{"formula": "thallium antimony telluride(10-11) surface", "sg": "R-3m, #166", "case": "from the bulk band edges", "xc": "ML-HSE", "ionization energy [eV]": 4.36}
{"formula": "KSe4S5(001) surface", "sg": "P-1, #2", "case": "from the bulk band edges", "xc": "ML-HSE", "ionization energy [eV]": 5.27}
{"formula": "Ag3Ga2AlSe6(121) surface", "sg": "I-4, #82", "case": "from the bulk band edges", "xc": "ML-HSE", "ionization energy [eV]": 6.20}
{"formula": "Se2CoWO6(100) surface", "sg": "P21/c, #14", "case": "from the bulk band edges", "xc": "ML-r2SCAN+U", "ionization energy [eV]": 6.69}
{"formula": "Zn3PtO5(010) surface", "sg": "Pca21, #29", "case": "from the bulk band edges", "xc": "ML-r²SCAN", "ionization energy [eV]": 6.08}
{"formula": "Rb2LiYCl6(111) surface", "sg": "Fm-3m, #225", "case": "from the bulk band edges", "xc": "ML-HSE", "ionization energy [eV]": 7.39}
{"formula": "KGdTe2(0001) surface", "sg": "R-3m, #166", "case": "from the bulk band edges", "xc": "ML-HSE", "ionization energy [eV]": 2.20}
{"formula": "Ag2MgGeTe4", "sg": "I-42m", "case": "(102) surface, from the bulk band edges", "xc": "ML-HSE", "ionization energy [eV]": 5.67}